Pnnm NiSb₂(110) on an Im3̄m W(100) substrate, lattice match 2 / ML-r2SCAN+rVV10 (remark: this method failed a lab check) / work of separation: 3.54 J/m²
PtSn₄/GaN(0001) metal-semiconductor junction / ML-r2SCAN with HSE06 band edges (remark: this method failed a lab check) / electron barrier: 1.03 eV